{"compound": "IrSr₂O₅", "space_group": "R3", "system": "Sr monovacancy (VSr)", "method": "ML-DD-RSH-CAM", "remark": "further charges may be stable", "(0/+) charge transition level above the VBM [eV]": 1.42}
{"compound": "Zn2TeSe", "space_group": "I-42d", "system": "Se vacancy", "method": "ML-DD-RSH-CAM", "remark": "further charges may be stable", "(0/+) charge transition level above the VBM [eV]": 1.35}
{"compound": "Si", "space_group": "Fd3̄m", "system": "substitutional Sb impurity (SbSi)", "method": "ML-r2SCAN meta-GGA", "remark": "further charges may be stable", "(0/+) charge transition level above the VBM [eV]": 1.09}
{"compound": "SiTeS₄", "space_group": "C222₁", "system": "S monovacancy (VS)", "method": "ML-DD-RSH-CAM", "remark": "further charges may be stable", "(0/+) charge transition level above the VBM [eV]": 0.66}
{"compound": "Sr2MgSi2O7", "space_group": "P-421m", "system": "Cl on O's site", "method": "ML-HSE06 hybrid DFT", "remark": "further charges may be stable", "(0/+) charge transition level above the VBM [eV]": 5.05}
{"compound": "Co₅GaAl₃Li₂O₁₆", "space_group": "R3̄", "system": "native Ga interstitial (Gaᵢ)", "method": "ML-r²SCAN with HSE06 band edges", "remark": "further charges may be stable", "(0/+) charge transition level above the VBM [eV]": 2.38}
{"compound": "Zr₃O₇", "space_group": "P2₁/c", "system": "H at an interstitial site (Hᵢ)", "method": "ML-DD-RSH-CAM", "remark": "further charges may be stable", "(0/+) charge transition level above the VBM [eV]": 4.03}
{"compound": "In6Se7", "space_group": "P21/m", "system": "F on Se's site", "method": "ML-HSE06 hybrid DFT", "remark": "further charges may be stable", "(0/+) charge transition level above the VBM [eV]": 0.30}
{"compound": "PdZnF₆", "space_group": "R3̄", "system": "H at an interstitial site (Hᵢ)", "method": "ML-r²SCAN with HSE06 band edges", "remark": "further charges may be stable", "(0/+) charge transition level above the VBM [eV]": 2.34}
{"compound": "Be3Zn2Si2Sb4P2", "space_group": "C2", "system": "interstitial P", "method": "ML-HSE06 hybrid DFT", "remark": "further charges may be stable", "(0/+) charge transition level above the VBM [eV]": 0.29}
{"compound": "MgZn2O3", "space_group": "Imm2", "system": "F on O's site", "method": "ML-r²SCAN with HSE06 band edges", "remark": "further charges may be stable", "(0/+) charge transition level above the VBM [eV]": 3.19}
{"compound": "InAgO₂", "space_group": "R3̄m", "system": "In-site Ru (RuIn)", "method": "ML-HSE06 hybrid DFT", "remark": "further charges may be stable", "(0/+) charge transition level above the VBM [eV]": 0.76}
{"compound": "IrO2", "space_group": "P21/c", "system": "Cl on O's site", "method": "ML-HSE06 hybrid DFT", "remark": "further charges may be stable", "(0/+) charge transition level above the VBM [eV]": 1.35}
{"compound": "Sr2CaO3", "space_group": "P-3m1", "system": "Hf on Ca's site", "method": "ML-HSE06 hybrid DFT", "remark": "further charges may be stable", "(0/+) charge transition level above the VBM [eV]": 4.80}
{"compound": "CrGa₃Mg₂S₈", "space_group": "R3̄m", "system": "Cr-site Ge (GeCr)", "method": "ML-r²SCAN+rVV10 with HSE06 band edges", "remark": "further charges may be stable", "(0/+) charge transition level above the VBM [eV]": 1.81}
{"compound": "CaP₂O₆", "space_group": "C2/c", "system": "native O interstitial (Oᵢ)", "method": "ML-HSE06 hybrid DFT", "remark": "further charges may be stable", "(0/+) charge transition level above the VBM [eV]": 1.57}